{"compound": "Ti3Ag3O8", "space_group": "P4_332", "system": "neutral oxygen monovacancy, O-rich conditions", "method": "ML-r²SCAN", "ΔEf [eV]": 1.08}